Estimated by a model fitted to DFT

Crystal	Space group	System	Method	Remark	Ε(+3/+1) referenced to the valence band edge [eV]
cubic Sc2O3	Ia-3	Se at a site normally held by O immediately neighbouring Ti substituting for Sc	estimated HSE06	shallow levels aren't counted	1.35